# Properties predicted by machine learning for materials that may not exist

Calculations on InBiS$_{2}$ [P3m1, no. 156] with ML-r²SCAN+rVV10 shifted to the HSE06 gap yield a refractive index at 589 nm (E ⊥ c) of 4.2.

With ML-r²SCAN+rVV10 shifted to the HSE06 gap, we obtain for GdYH$_{2}$Cl$_{4}$ [P-6m2, no. 187] a refractive index at 589 nm (E ⊥ c) of 2.0.

With ML-r²SCAN+rVV10 shifted to the HSE06 gap, we obtain for Rb3Tl3CdHg2F18 [R3] a refractive index at 589 nm (E ⊥ c) of 1.6.

Calculations on Nb$_{2}$PbAs$_{2}$O$_{11}$ [R-3m, no. 166] with ML-r²SCAN shifted to the HSE06 gap yield a refractive index at 589 nm (E ⊥ c) of 2.1.

Calculations on Fe$_{3}$K$_{5}$F$_{14}$ [P6$_{3}$/m, no. 176] with ML-r²SCAN+U shifted to the HSE06 gap yield a refractive index at 589 nm (E ⊥ c) of 1.5.

Calculations on RbNbF6 [R-3] with ML-r²SCAN shifted to the HSE06 gap yield a refractive index at 589 nm (E ⊥ c) of 1.5.

Calculations on HoNaS$_{2}$ [R-3m, no. 166] with ML-r²SCAN+rVV10 shifted to the HSE06 gap yield a refractive index at 589 nm (E ⊥ c) of 2.4.

With ML-r²SCAN shifted to the HSE06 gap, we obtain for NpSr$_{2}$S$_{4}$ [I4/mmm, no. 139] a refractive index at 589 nm (E ⊥ c) of 2.5.

With ML-r²SCAN shifted to the HSE06 gap, we obtain for CsNaSeO4 [I-4] a refractive index at 589 nm (E ⊥ c) of 1.6.

Calculations on Bi$_{2}$Fr$_{3}$Br$_{6}$Cl$_{3}$ [P6$_{3}$/m, no. 176] with ML-r²SCAN+rVV10 shifted to the HSE06 gap yield a refractive index at 589 nm (E ⊥ c) of 2.1.

Calculations on HgBa$_{3}$Br$_{8}$ [R-3m, no. 166] with ML-r²SCAN+rVV10 shifted to the HSE06 gap yield a refractive index at 589 nm (E ⊥ c) of 2.0.

Calculations on TcSc$_{7}$Br$_{6}$Cl$_{6}$ [R-3, no. 148] with ML-r²SCAN+rVV10 shifted to the HSE06 gap yield a refractive index at 589 nm (E ⊥ c) of 2.4.

Calculations on CuSn$_{2}$TeO$_{6}$ [I4/m, no. 87] with ML-r²SCAN shifted to the HSE06 gap yield a refractive index at 589 nm (E ⊥ c) of 2.6.

Calculations on WMnCeKO$_{6}$ [R3m, no. 160] with ML-r²SCAN+U shifted to the HSE06 gap yield a refractive index at 589 nm (E ⊥ c) of 2.2.

With ML-r²SCAN+rVV10 shifted to the HSE06 gap, we obtain for Fr3Rb3CaCl8 [R-3m] a refractive index at 589 nm (E ⊥ c) of 1.6.

With ML-r²SCAN+rVV10 shifted to the HSE06 gap, we obtain for KSe [I4/mcm, no. 140] a refractive index at 589 nm (E ⊥ c) of 1.9.

Calculations on NpCs$_{2}$S$_{2}$Cl$_{2}$ [I4/mmm, no. 139] with ML-r²SCAN+rVV10 shifted to the HSE06 gap yield a refractive index at 589 nm (E ⊥ c) of 2.2.

Calculations on Bi$_{4}$Pd$_{4}$Hf$_{3}$ [I-42m, no. 121] with ML-r²SCAN shifted to the HSE06 gap yield a refractive index at 589 nm (E ⊥ c) of 5.0.

With ML-r²SCAN+rVV10 shifted to the HSE06 gap, we obtain for Lu$_{2}$CBr$_{2}$ [P-3m1, no. 164] a refractive index at 589 nm (E ⊥ c) of 2.9.

With ML-r²SCAN shifted to the HSE06 gap, we obtain for Ga$_{3}$LuO$_{6}$ [R-3, no. 148] a refractive index at 589 nm (E ⊥ c) of 2.0.

With ML-r²SCAN shifted to the HSE06 gap, we obtain for Cs$_{3}$TeF$_{8}$ [I-42m, no. 121] a refractive index at 589 nm (E ⊥ c) of 1.6.

Calculations on NbO$_{5}$S [P4/n, no. 85] with ML-r²SCAN+U+rVV10 shifted to the HSE06 gap yield a refractive index at 589 nm (E ⊥ c) of 2.0.

With ML-r²SCAN shifted to the HSE06 gap, we obtain for WRbSbO$_{6}$ [P4$_{1}$22, no. 91] a refractive index at 589 nm (E ⊥ c) of 2.0.

Calculations on RhLu$_{6}$O$_{12}$ [R-3, no. 148] with ML-r²SCAN shifted to the HSE06 gap yield a refractive index at 589 nm (E ⊥ c) of 2.8.